* NiS bilayer: ML-r²SCAN+rVV10 (remark: this method failed a lab check) energy per unit area required to separate the layers 0.454 J/m²
* Pd5LaSb (P4/mmm, #123): ML-r²SCAN electrical resistivity at 300 K 19.5 μΩ·cm